Machine-learning estimates, not calculations

According to ML-predicted r²SCAN+rVV10, the tetragonal Mo2B (211)/cubic Na (100) interface has an ideal work of separation (W_sep) of 1.32 J/m^2.

At the ML-predicted r²SCAN+rVV10 level, the cubic CoGa (111)/orthorhombic ZrGe (010) interface shows an ideal work of separation (W_sep) of 3.72 J/m^2.